Predictions of a model fitted to DFT for possibly hypothetical materials (not first-principles results).

Calculations on monoclinic Y2GeO5 (110) on a hexagonal MoSe2 (0001) substrate with ML-r2SCAN+rVV10 with HSE06 band edges yield a conduction-band edge of Y2GeO5 above that of MoSe2 of 2.12 eV. Calculations on triclinic CaGe2O5 (010) on a cubic NaF (100) substrate with ML-r2SCAN+rVV10 with HSE06 band edges yield a conduction-band edge of CaGe2O5 above that of NaF of -2.77 eV. With ML-r2SCAN+rVV10 with HSE06 band edges, we obtain for antifluorite K2Te (111) on a hexagonal MoSe2 (0001) substrate a conduction-band edge of K2Te above that of MoSe2 of 2.08 eV. With ML-r2SCAN+rVV10 with HSE06 band edges, we obtain for tetragonal Sr3Ti2O7 (001) on a SiO2 (110) [I-42d] substrate, lattice match 2 a conduction-band edge of Sr3Ti2O7 above that of SiO2 of -2.05 eV. Calculations on cubic MgSe2 (110) on an orthorhombic Rb2PtS2 (011) substrate with ML-r2SCAN+rVV10 with HSE06 band edges yield a conduction-band edge of MgSe2 above that of Rb2PtS2 of -0.67 eV. Calculations on trigonal La2O2S (0001) on a hexagonal BN (0001) substrate with ML-r2SCAN+rVV10 with HSE06 band edges yield a conduction-band edge of La2O2S above that of BN of -0.65 eV. With ML-r2SCAN+rVV10 with HSE06 band edges, we obtain for rhombohedral Ge4As2Te7 (0001) on a M-LiTa3O8 (010) substrate a conduction-band edge of Ge4As2Te7 above that of LiTa3O8 of -0.81 eV. Calculations on trigonal ZrS2 (0001) on a tetragonal Bi2O2Se (103) substrate with ML-r2SCAN+rVV10 with HSE06 band edges yield a conduction-band edge of ZrS2 above that of Bi2O2Se of -0.22 eV.